Surrogate-model predictions

Compound, Case, Functional, Remark, Transition level above valence band (+3/+1) [eV]
monoclinic HfO2, Mg_Hf-Re_Hf complex, estimated HSE06, shallow levels aren't counted, 0.62